Formula	Symmetry	Functional	Longitudinal acoustic velocity [km s⁻¹]
Ti₃Zr₂N₄	C2/m, #12	ML-r²SCAN	8.15